Estimates for ideal, clean interfaces

1. P21/m TaSe3(001) on Fm-3m Pd(100): ML-estimated r2SCAN+rVV10 work of separation per unit area 1.9 J m⁻²
2. film of Sc (0001) on NaTaO3 (010) (orthorhombic perovskite type): ML-estimated r2SCAN+rVV10 (remark: this method failed a lab check: a work of adhesion's change between two substrates) interface separation energy 1.3 J m⁻²
3. tetragonal W5Si3 (100)/cubic HfC (100) stack: ML-estimated r2SCAN+rVV10 work of separation per unit area 2 J m⁻²
4. trigonal Ag2F (01-11)/tetragonal PbF4 (001) stack: ML-estimated r2SCAN+rVV10 (remark: this method failed a lab check: work of separation) work of separation per unit area 1.1 J m⁻²
5. WC-type MoP (10-11)/orthorhombic GaO2H (100) stack: ML-estimated r2SCAN+rVV10 (remark: this method failed a lab check: work of separation) work of separation per unit area 0.9 J m⁻²
6. P-6m2 WN(10-10) on P21/m Bi2In4S9(100): ML-estimated r2SCAN+rVV10 (remark: this method failed a lab check: work of separation) work of separation per unit area 0.4 J m⁻²
7. cubic BAs (100)/cubic Li2AgSb (100) stack: ML-estimated r2SCAN+rVV10 work of separation per unit area 1.3 J m⁻²
8. monoclinic Ba2Bi2O5 (10-1)/cubic GeTe (111) stack: ML-estimated r2SCAN+rVV10 work of separation per unit area 0.9 J m⁻²
9. tetragonal ZrO2 (101)/cubic SrF2 (111) stack: ML-estimated r2SCAN+rVV10 work of separation per unit area 0.9 J m⁻²
10. orthorhombic ZrGe2 (001)/orthorhombic RuB2 (100) stack: ML-estimated r2SCAN+rVV10 work of separation per unit area 2.6 J m⁻²
11. orthorhombic SrN6 (001)/orthorhombic BiInO3 (110) stack: ML-estimated r2SCAN+rVV10 work of separation per unit area 0.5 J m⁻²
12. hexagonal Hf2S (0001)/tetragonal Hf2Ge (101) stack: ML-estimated r2SCAN+rVV10 work of separation per unit area 3.3 J m⁻²
13. hexagonal WN (0001)/cubic YMg (100) stack: ML-estimated r2SCAN+rVV10 work of separation per unit area 5.3 J m⁻²
14. cubic LaPb3 (110)/cubic LaPd3 (100) stack: ML-estimated r2SCAN+rVV10 work of separation per unit area 2.5 J m⁻²
15. cubic Sc3InN (110)/rhombohedral LaAlO3 (10-14) stack: ML-estimated r2SCAN+rVV10 (remark: this method failed a lab check: work of separation) work of separation per unit area 1.6 J m⁻²
16. tetragonal Sr4P2O (101)/trigonal Ge2As2Te5 (0001) stack: ML-estimated r2SCAN+rVV10 work of separation per unit area 0.7 J m⁻²
17. P63/mmc AuSn(10-10) on Cmce Bi2TeO6(110): ML-estimated r2SCAN+rVV10 (remark: this method failed a lab check: work of separation) work of separation per unit area 1.6 J m⁻²
18. Fd-3m PrPt2(110) on Fm-3m VH2(111): ML-estimated r2SCAN+rVV10 work of separation per unit area 2.4 J m⁻²
19. Pm-3m YPt3(100) on P-4m2 InGaAs2(112) [zincblende (110)]: ML-estimated r2SCAN+rVV10 (remark: this method failed a lab check: work of separation) work of separation per unit area 2.9 J m⁻²
20. antifluorite Ir2P (100)/cubic ZrRh3 (100) stack: ML-estimated r2SCAN+rVV10 work of separation per unit area 6.5 J m⁻²
21. film of Cu (111) on YVO4 (100) (zircon type): ML-estimated r2SCAN+rVV10 (remark: this method failed a lab check: a work of adhesion's change between two substrates) interface separation energy 0.7 J m⁻²
22. cubic CsF (100)/hexagonal CdS (10-10) stack: ML-estimated r2SCAN+rVV10 work of separation per unit area 0.5 J m⁻²
23. hexagonal Mg (10-10)/AlB2-type YSi2 (10-10) stack: ML-estimated r2SCAN+rVV10 work of separation per unit area 1.5 J m⁻²
24. hexagonal TiB2 (10-12)/tetragonal Ba2ZrO4 (001) stack: ML-estimated r2SCAN+rVV10 (remark: this method failed a lab check: work of separation) work of separation per unit area 1.3 J m⁻²